ML-r2SCAN meta-GGA predicts that a VPt(211) slab [Pm-3m] has a vacuum work function of 4.4 eV.